Surrogate-model predictions

When the first-neighbour pair formed by N at an interstitial site and an extra Ga atom between lattice sites in wurtzite GaN (P63mc) is calculated with ML-predicted HSE06, the binding energy at E_F = the conduction band's bottom is 2.43 eV.
When Si on the Al site paired with a Fe interstitial in rhombohedral LaAlO3 is calculated with ML-estimated HSE06, the binding energy (attraction positive) for Si_Al(+1) + Fe_i(+4) → Si_Al–Fe_i(+5) is -0.42 eV.
When the 1NN complex of one B atom in place of a host Sc atom with interstitial C in bixbyite Sc2O3 is calculated with ML-estimated HSE06, the pair binding energy for a Fermi level at the conduction band's bottom is 1.31 eV.
When Au on Si's site next to Sn on Si's site in silicon is calculated with ML-HSE06, the complex binding energy with E_F at the valence band's top is 0.29 eV.
We ran surrogate HSE06 on Lu substituting for Hf with a single Hf vacancy as its nearest neighbour in baddeleyite-type HfO2 and found that its energy lowering upon pairing, Lu_Hf(-1) + v_Hf(-2) → Lu_Hf–v_Hf(-3) is -0.02 eV.
When the Y_Si-Cu_i complex in alpha-quartz SiO2 (P3221) is calculated with surrogate HSE06, the pair binding energy at total charge +2 is 1.32 eV.
When a complex of a platinum atom occupying a silicon site and sulfur replacing a carbon atom in 4H-SiC is calculated with ML-HSE06, the binding energy (positive if they attract) (Pt_Si(-2) + S_C(+2) → Pt_Si–S_C(0)) is 2.84 eV.
We ran estimated HSE06 on the Cl_O substitutional defect adjacent to a single Be atom replacing Al in alpha-Al2O3 (R-3c) and found that its binding energy (attraction positive) for Be_Al(+2) + Cl_O(+1) → Be_Al–Cl_O(+3) is 0.83 eV.
When a single Mg atom replacing Ga and the Ni_i defect side by side in zinc-blende GaP is calculated with estimated HSE06, the binding energy (positive if they attract) (Fermi level at mid-gap) is 0.23 eV.
We ran estimated HSE06 on C on O's site next to Zr on Sn's site in romarchite (SnO) and found that its binding energy with pair and constituents neutral is 0.01 eV.
When N on O's site next to a vacancy of Zr in monoclinic ZrO2 is calculated with estimated HSE06, the energy lowering upon pairing, N_O(+1) + v_Zr(0) → N_O–v_Zr(+1) is 4.98 eV.
We ran ML-HSE06 on Ca at a site normally held by In directly beside S at a site normally held by O in bixbyite In2O3 (Ia-3) and found that its binding energy (Fermi level at the conduction band's bottom) is 0.06 eV.